ML estimates for known or invented materials

ML-DFT-r2SCAN gives Au5Pd6Cr (Immm, no. 71) an imaginary part of the interband dielectric function at 1.25 eV of 33.2.